O₃SbSe₆ in Cm by ML-r2SCAN+D4 → bulk elastic modulus 16.5 GPa